Output of a DFT surrogate for real and hypothetical materials:

At the ML-r2SCAN with HSE06 band edges level, Ti on O's site in YCuO2 (space group R-3m) (in the growth that favours it most) (remark: further charges may be stable) shows a formation energy (E_F = E_g/2) of 7.68 eV.
At the ML-DFT (r2SCAN) level, crystalline Nb3Si on amorphous HfO2 (remark: a learned potential made the glass; this method failed a lab check) shows an EWF of 3.81 eV.